Estimates, from a fitted model

# ML-estimated thermal conductivity k [W/(m K)]
MgGeS₃, 2.36
K₃TaSe₄, 0.90
NdTl₃C₃, 10.4
YHf₅Co₄Ge₆, 5.2
Sc₀.₉₆Yb₀.₀₄BO₃, 17.9
Sr₂YAsO₆, 3.20
Cs₆CaSiSb₄, 0.458
RbY(WO₄)₂, 2.81
BaH₄SO₆, 1.08
Ca₃ZnRuO₆, 2.08
Pr₂Yb₂Lu₂Si₆O₂₁, 3.62
Rb₆Nb₄S₂₅, 1.03
MgAs, 2.34
HfCoSi, 6.3
Si₀.₀₅Sn₀.₉₅ (Fd3̄m, no. 227), 4.71
LiCaBr3, 0.84
MnAsS, 4.62
Mo₃Tl, 23.3
BaCe₀.₈₈Y₀.₁₂O₂.₉₂₅, 2.59
Sc₃P₇Cd₆, 3.32
Ti₂CoP₅, 9.1
HgBr2O6, 1.17
Y₂Yb₂Lu₂Si₆O₂₁, 4.42
BaZn₂Bi₂, 1.48
GeTe₀.₃S₀.₇, 0.89
C2/c KAs3O8, 4.14
Sm3WO6Br3, 1.25
CeFe₄Si₁₂, 7.5
Ca₃.₆Lu₀.₄As₃, 1.49
KZnBi, 2.11
Gd3ONS2, 2.15
Sc0.83Ti1.17Ge2O7, 4.13